Cs3Rb2NaHf3Se9 [P3] by ML-r²SCAN+rVV10 shifted to the HSE06 gap → birefringence Δn at 589 nm 0.09
Li8Pr7Cu10 [Cmmm] by ML-r2SCAN → absorptive part of the interband relative permittivity at 0.75 eV 59
MgAlF5 [C2/c], for T = 300 K by ML-r2SCAN → volumetric heat capacity at constant volume 2.8 MJ/(m³ K)
KSr2Nb3Te9 [P-3m1] by ML-r2SCAN → Young's modulus 25 GPa
CrCu7Si8O32 [I-42m] by ML-r2SCAN → μ0M 0.03 T
Ag2CdGeS4 [I-42m] by ML-r2SCAN → highest transverse thin-film piezoelectric coefficient e31,f 0.4 C/m2
BiScS2 [R-3m] by ML-r2SCAN → lowest plasma frequency ωp 0.9 eV
La2RhPt3Al4 [P-4m2] by ML-PBEsol → magnetic moment per atom 0.00 μ_B/atom
ordered GaSb0.25P0.75 [P-43m] by ML-r²SCAN+rVV10 → CB1–CB2 separation 0.2 eV
a-Al0.84Sc0.16O0.6N0.6 by ML-r²SCAN+rVV10 (remark: a learned potential made the glass) → ⟨CN_cation⟩ 4.4
TiHf2 [Fddd] by ML-r2SCAN → volume-normalized absorption cross section of a small nanosphere in water (700–1350 nm) 4.5 μm²/μm³
BaV2O2H8 [P-1], at 300 K by ML-r²SCAN+rVV10 → lattice part of the thermal conductivity along c 2.1 W/m·K
Ba4Ir2ZrO9 [P321] by ML-r2SCAN → bulk/shear modulus ratio 2.2
Mn(PO4)F [P-1] by ML-r²SCAN+U → valence-band separation Ev1 − Ev2 within the VBM spin channel 0.06 eV
Rb3LaBi2Se6 [C2/m] by ML-r²SCAN + SOC → r2SCAN gap with SOC 1.7 eV
Y2O2Te [I4/mmm] by ML-r2SCAN → effective mass of electrons along the crystallographic c axis 5 m_e